ML estimates for known or invented materials (not simulated directly)

We ran ML-r2SCAN on Ta6MoRh [I4/mmm] and found that its product of resistivity and electron mean free path along the most favourable axis is 9.9 ×10⁻¹⁶ Ω m².

When a-Bi0.38Si0.31Zn0.31O1.5 is calculated with ML-r2SCAN+rVV10 (remark: a learned potential made the glass), the bond length (mean) is 2.021 angstrom.